Learned estimates of DFT results for materials that may not exist:

ML-r²SCAN run on ThCu3Ag2Pt2O12 (I4/mmm) finished: estimated energy gap = 0.0 eV
ML-r²SCAN+rVV10 run on 2L-Zr5As2S4 (remark: this method failed a lab check) finished: interfacial work of separation = 0.38 J/m^2
ML-r²SCAN+rVV10 run on Cd (0001) on top of Ni2B (101) (remark: this method failed a lab check) finished: ideal work of separation (W_sep) = 2.5 J/m^2
an ML model of a dielectric-dependent hybrid + SOC run on Ba0.5Sr0.5Zr0.25Ti0.75O3/LaAlO3 heterojunction, strained to LSAT (001) (remark: this method failed a lab check) finished: valence band offset (first layer relative to the second layer) = 0.1 eV
ML-r²SCAN+rVV10 with HSE06 band edges run on CdF2 (111)/ZnO (11-20) heterojunction finished: valence band offset (film relative to the substrate) = -2.3 eV
ML-HSE run on Rb3Al2Mo10P9O48 (Cm) finished: ion-clamped dielectric constant = 3.4
ML-r²SCAN run on Heusler Ru2CrSn, neutral ruthenium monovacancy (VRu), Ru-rich limit finished: formation enthalpy = 1.3 eV
ML-r²SCAN+rVV10 run on Cd3Se2S (Cmc2_1) finished: shear modulus = 15 GPa